Learned estimates of DFT results (not simulated directly)

| formula | theory | remark | ΔVt [V] |
|---|---|---|---|
| amorphous SiO2/HfO2 with an oxide layer of 75% Pb and 25% Sr | ML-r²SCAN | a learned potential made the glass; this method failed a lab check; the HfO2 is largely crystalline | -1.012 |
| amorphous SiO2/HfO2 interface modified by an oxide layer of 50 at.% Lu and 50 at.% W on a cation basis | ML-r²SCAN | a learned potential made the glass; this method failed a lab check; the HfO2 is largely crystalline | -0.099 |
| amorphous SiO2/HfO2 interface modified by an oxide layer of 75 at.% Ta and 25 at.% C on a cation basis | ML-r²SCAN | a learned potential made the glass; this method failed a lab check; the HfO2 is largely crystalline | -0.316 |
| amorphous SiO2/HfO2 with an oxide layer of 75% Be and 25% C | ML-r²SCAN | a learned potential made the glass; this method failed a lab check; the HfO2 is largely crystalline | 0.060 |
| amorphous SiO2/HfO2 interface modified by an oxide layer of 50 at.% Pr and 50 at.% Tm on a cation basis | ML-r²SCAN | a learned potential made the glass; this method failed a lab check; the HfO2 is largely crystalline | -0.439 |
| amorphous SiO2/HfO2 interface modified by an oxide layer of 75 at.% Ta and 25 at.% Nd on a cation basis | ML-r²SCAN | a learned potential made the glass; this method failed a lab check; the HfO2 is largely crystalline | -0.223 |
| amorphous SiO2/HfO2 with an oxide layer of 50% Tl and 50% Na | ML-r²SCAN | a learned potential made the glass; this method failed a lab check; the HfO2 is largely crystalline | -1.396 |
| amorphous SiO2/HfO2 interface modified by an oxide layer of 50 at.% Ge and 50 at.% Ga on a cation basis | ML-r²SCAN | a learned potential made the glass; this method failed a lab check; the HfO2 is largely crystalline | 0.061 |